ML-hybrid DFT (HSE06) predicts that Si on the In site (Si_{In}) in In2O3 (space group R-3c, #167) (remark: further charges may be stable) has an E_CBM - E(1+/0) of 0.0 eV.
ML-DD-RSH-CAM predicts that N on the O site (N_{O}) in CaAu2O4 (space group I41/a, #88) (remark: further charges may be stable) has an E_CBM - E(1+/0) of 3.2 eV.
ML-DD-RSH-CAM gives Ti on the Sr site (Ti_{Sr}) in Sr6TiO8 (space group Fm-3m, #225) (remark: further charges may be stable) an E_CBM - E(1+/0) of 1.1 eV.
ML-r²SCAN+rVV10 with HSE06 band edges gives Sr vacancy in Sr2GeS4 (space group P21/m) (remark: further charges may be stable) an E_CBM - E(1+/0) of 3.0 eV.
ML-r²SCAN with HSE06 band edges gives Sb on Ge's site in GeO2 (space group Pbcn) (remark: further charges may be stable) an E_CBM - E(1+/0) of 0.0 eV.
ML-hybrid DFT (HSE06) predicts that O on the F site (O_{F}) in Cu3SbF4 (space group Pmn21, #31) (remark: further charges may be stable) has an E_CBM - E(1+/0) of 1.9 eV.
ML-DD-RSH-CAM gives an O-site vacancy (V_{O}) in Ca2CO4 (space group Imma, #74) (remark: further charges may be stable) an E_CBM - E(1+/0) of 4.0 eV.
ML-DD-RSH-CAM predicts that As on the In site (As_{In}) in InGa2As3 (space group Cc, #9) (remark: further charges may be stable) has an E_CBM - E(1+/0) of 0.3 eV.
ML-hybrid DFT (HSE06) gives H on the Se site (H_{Se}) in Rb3GePSe7 (space group P-1, #2) (remark: further charges may be stable) an E_CBM - E(1+/0) of 1.5 eV.
ML-r²SCAN with HSE06 band edges predicts that interstitial H in RbGaCr2O8 (space group C2/m) (remark: further charges may be stable) has an E_CBM - E(1+/0) of 1.7 eV.
ML-r²SCAN+rVV10 with HSE06 band edges predicts that Cl on the S site (Cl_{S}) in SnS (space group Pnma, #62) (remark: further charges may be stable) has an E_CBM - E(1+/0) of 0.0 eV.
ML-r²SCAN+rVV10 with HSE06 band edges predicts that Tb on the Zn site (Tb_{Zn}) in CdZnTe2 (space group I-42d, #122) (remark: further charges may be stable; 4f levels left out) has an E_CBM - E(1+/0) of 0.0 eV.
ML-hybrid DFT (HSE06) predicts that Cu on Mg's site in K2MgH4 (space group I4/mmm) (remark: further charges may be stable) has an E_CBM - E(1+/0) of 2.3 eV.
ML-r²SCAN+rVV10 with HSE06 band edges predicts that Si on the Ga site (Si_{Ga}) in GaSb (space group F-43m, #216) (remark: further charges may be stable) has an E_CBM - E(1+/0) of 0.0 eV.
ML-r²SCAN+rVV10 with HSE06 band edges predicts that a Mo-site vacancy (V_{Mo}) in W2MoS6 (space group P-6m2, #187) (remark: further charges may be stable) has an E_CBM - E(1+/0) of 1.4 eV.
ML-hybrid DFT (HSE06) predicts that interstitial H (H_{i}) in BeTe (space group P63mc, #186) (remark: further charges may be stable) has an E_CBM - E(1+/0) of 2.3 eV.